compound & symmetry & system & functional & remark & result \\
\hline
BaSrZnP2 & Cmc21 & Mo on P's site, in the growth that favours it most & ML-r2SCAN with HSE06 band edges & further charges may be stable & E_form (EF at midgap) 3.4 eV \\
AlTaO4 & C2/m & interstitial Cl & an ML model of the study of a defect (r2SCAN, against HSE06's band edges, with one trapped carrier's self-interaction removed) & further charges may be stable & formation energy of the defect with the Fermi level at mid-gap, under growth conditions that favour it 3.4 eV \\
Ba4GeP4 & #137 & P_Ge, growth conditions giving the lowest defect formation energy & ML-r2SCAN with HSE06 band edges & further charges may be stable & E_form (EF at midgap) 0.5 eV \\
Ba4Hf3O10 & I4/mmm & La on Hf's site, in the growth that favours it most & ML-r2SCAN with HSE06 band edges & further charges may be stable & E_form (EF at midgap) 1.0 eV \\
BaGeO3 & Pnma & interstitial O, in the growth that favours it most & ML-r2SCAN with HSE06 band edges & further charges may be stable & E_form (EF at midgap) 2.4 eV \\
magnesium cadmium selenide Mg2Cd3Se5 & #119 & Li_Mg, growth conditions giving the lowest defect formation energy & ML-r2SCAN+rVV10 with HSE06 band edges & further charges may be stable & E_form (EF at midgap) 0.3 eV \\
Mg2HgCdS4 & I-42m & N on S's site, in the growth that favours it most & ML-r2SCAN with HSE06 band edges & further charges may be stable & E_form (EF at midgap) 3.9 eV \\
CaH2P2O7 & C2/c & Fe on Ca's site, in the growth that favours it most & ML-r2SCAN with HSE06 band edges & further charges may be stable & E_form (EF at midgap) 0.6 eV \\
SrZr4(PO4)6 & R-3 & interstitial Zr, in the growth that favours it most & ML-r2SCAN with HSE06 band edges & further charges may be stable & E_form (EF at midgap) 2.8 eV \\
terbium sulfide Tb2S3 & #62 & Zr_Tb, growth conditions giving the lowest defect formation energy & ML-r2SCAN with HSE06 band edges & further charges may be stable & E_form (EF at midgap) -0.6 eV \\
SiSeS & #14 & F_S, growth conditions giving the lowest defect formation energy & ML-r2SCAN+rVV10 with HSE06 band edges & further charges may be stable & E_form (EF at midgap) 1.7 eV \\
lead indium protactinium selenide Pb2In3PaSe6 & #12 & Pb_i, growth conditions giving the lowest defect formation energy & ML-r2SCAN+rVV10 with HSE06 band edges & further charges may be stable & E_form (EF at midgap) 1.7 eV \\
YScO2Se & #11 & As_Se, growth conditions giving the lowest defect formation energy & ML-r2SCAN with HSE06 band edges & further charges may be stable & E_form (EF at midgap) 0.9 eV \\
copper mercury indium sulfide CuHg2InS4 & #31 & In_Hg, growth conditions giving the lowest defect formation energy & ML-r2SCAN with HSE06 band edges & further charges may be stable & E_form (EF at midgap) -0.3 eV \\
cesium terbium sulfide CsTbS2 & #194 & H_i & an ML model of the study of a defect (r2SCAN+rVV10, against HSE06's band edges) & further charges may be stable & formation energy of the defect with the Fermi level at mid-gap, under growth conditions that favour it 1.5 eV \\
silver aluminum chloride AgAlCl4 & #112 & V_Cl, growth conditions giving the lowest defect formation energy & ML-r2SCAN with HSE06 band edges & further charges may be stable & E_form (EF at midgap) 2.2 eV \\
Sc4SeS5 & #12 & H_i, growth conditions giving the lowest defect formation energy & ML-r2SCAN with HSE06 band edges & further charges may be stable & E_form (EF at midgap) 0.1 eV \\
CaIn2P2 & P63/mmc & Se on P's site, in the growth that favours it most & ML-r2SCAN with HSE06 band edges & further charges may be stable & E_form (EF at midgap) 1.4 eV \\
beta-Sb2O3 & - & F_O, growth conditions giving the lowest defect formation energy & ML-r2SCAN with HSE06 band edges & further charges may be stable & E_form (EF at midgap) 0.0 eV \\
NaAlS2 & I-42d & Al on S's site, in the growth that favours it most & ML-r2SCAN with HSE06 band edges & further charges may be stable & E_form (EF at midgap) 3.5 eV \\
SrGaSe(AlSe3) & #9 & Se_i, growth conditions giving the lowest defect formation energy & ML-r2SCAN with HSE06 band edges & further charges may be stable & E_form (EF at midgap) 0.9 eV \\
gallium telluride GaTe & #194 & Sb_Te, growth conditions giving the lowest defect formation energy & ML-r2SCAN+rVV10 with HSE06 band edges & further charges may be stable & E_form (EF at midgap) 0.3 eV \\
PtAsP & P213 & B on Pt's site, in the growth that favours it most & ML-r2SCAN with HSE06 band edges & further charges may be stable & E_form (EF at midgap) 1.7 eV \\
gallium iridium oxide Ga3IrO6 & #11 & F_O, growth conditions giving the lowest defect formation energy & ML-r2SCAN with HSE06 band edges & further charges may be stable & E_form (EF at midgap) 1.3 eV \\